{"compound": "β-Al₁.₂₅In₀.₅Ga₀.₂₅O₃/β-Ga₁.₂₅Al₀.₇₅O₃ heterostructure on a (001) β-Al₁.₅In₀.₅O₃ substrate", "method": "an ML model of a dielectric-dependent hybrid + spin-orbit coupling", "remark": "this method failed a lab check", "conduction-band offset (β-Al₀.₇₅Ga₁.₂₅O₃ minus β-Al₁.₂₅In₀.₅Ga₀.₂₅O₃) [eV]": 0.19}
{"compound": "BiCa₂O₆", "space_group": "P4₂/mnm", "method": "ML-r²SCAN+rVV10, from the Fermi surface", "directionally averaged Drude plasma energy [eV]": 0.97}
{"compound": "double-layer Sb₂Te₂O", "method": "ML-r²SCAN+rVV10", "remark": "this method failed a lab check", "ideal work of separation [J m-2]": 0.322}
{"compound": "Rb2CrF5", "space_group": "Pnma", "system": "(100) surface, from the bulk band edges", "method": "ML-DFT-HSE06", "ionization potential [eV]": 6.29}
{"compound": "Zr₂Ni(110)/cubic ZrO₂(110) interface", "method": "ML-r²SCAN+rVV10 with HSE06 band edges", "remark": "this method failed a lab check", "n-type barrier height [eV]": 0.78}
{"compound": "NiP₃Ir₃Au₂", "space_group": "Immm", "method": "ML-DFT-r2SCAN", "remark": "without LO-TO splitting", "top zone-centre optical mode [cm-1]": 458}
{"compound": "Zr₃GeO₈", "space_group": "I4̄2m", "system": "Nb atom occupying a Zr lattice site", "method": "ML-r²SCAN with HSE06 band edges", "remark": "further charges may be stable", "(+1/0) donor level above the valence band [eV]": 3.68}
{"compound": "Mo₂C(010)/Ag₃AsS₃(112̄0) interface", "method": "ML-r²SCAN+rVV10 with HSE06 band edges", "remark": "this method failed a lab check", "n-type barrier height [eV]": 1.24}
{"compound": "GeIrTe₄", "space_group": "Pmm2", "method": "ML-DFT-r2SCAN", "modulus of rigidity [GPa]": 24.4}
{"compound": "amorphous Ag–Te–Se (66 at.% Ag, 9 at.% Te and 25 at.% Se)", "method": "ML-r²SCAN with HSE06's shift", "remark": "a learned potential made the glass; this method failed a lab check", "estimated Tauc optical gap [eV]": 1.18}
{"compound": "In₃₁ZrN₃₂", "space_group": "Pm3̄m", "method": "ML-DFT-r2SCAN", "modulus of rigidity [GPa]": 105}
{"compound": "amorphous Ge–Si–Sb–Se (13 at.% Ge, 25 at.% Si, 20 at.% Sb and 42 at.% Se)", "method": "ML-DFT-HSE06", "remark": "a learned potential made the glass", "estimated bandgap without tail states [eV]": 1.77}